# A fitted model's guesses for possibly hypothetical materials (not simulated directly)

C14H18N2O [P-1] was studied in ML-r2SCAN+rVV10 shifted to the HSE06 gap, where its 589 nm birefringence equals 0.34.

ScSbAs8O24 [C2/c] was studied in ML-r2SCAN shifted to the HSE06 gap, where its 589 nm birefringence equals 0.0251.

Within ML-r2SCAN shifted to the HSE06 gap, Mo2TbSbO9 [C2/c] is found to have a 589 nm birefringence of 0.042.

Within ML-r2SCAN shifted to the HSE06 gap, CrSc7Y8O24 [P-1] is found to have a 589 nm birefringence of 0.036.

BaAlO(BO3) [Cccm] was studied in ML-r2SCAN shifted to the HSE06 gap, where its 589 nm birefringence equals 0.031.

C13H13AgBr2O2S [P-1] was studied in ML-r2SCAN+rVV10 shifted to the HSE06 gap, where its 589 nm birefringence equals 0.233.

C8H10CdClN5O2Bi2 [P21] was studied in ML-r2SCAN+rVV10 shifted to the HSE06 gap, where its 589 nm birefringence equals 0.096.

Within ML-r2SCAN+rVV10 shifted to the HSE06 gap, Ge3Se5F2 [P-1] is found to have a 589 nm birefringence of 0.36.

Within ML-r2SCAN shifted to the HSE06 gap, Li2RuF6 [P321] is found to have a 589 nm birefringence of 0.038.

Within ML-r2SCAN+U shifted to the HSE06 gap, FeZnAsO4 [P-3] is found to have a 589 nm birefringence of 0.095.

SrAgBiTe3 [P21/m] was studied in ML-r2SCAN+rVV10 shifted to the HSE06 gap, where its 589 nm birefringence equals 0.46.

Ga2KRbSe4 [C2] was studied in ML-r2SCAN+rVV10 shifted to the HSE06 gap, where its 589 nm birefringence equals 0.151.

KIF8 [Amm2] was studied in ML-r2SCAN shifted to the HSE06 gap, where its 589 nm birefringence equals 0.0201.

Within ML-r2SCAN+rVV10 shifted to the HSE06 gap, HHgVO4 [P-421m] is found to have a 589 nm birefringence of 0.164.

ZnCs4O3 [P21] was studied in ML-r2SCAN+rVV10 shifted to the HSE06 gap, where its 589 nm birefringence equals 0.067.

Within ML-r2SCAN+rVV10 shifted to the HSE06 gap, C4H14MnS2O6P2 [C2/c] is found to have a 589 nm birefringence of 0.042.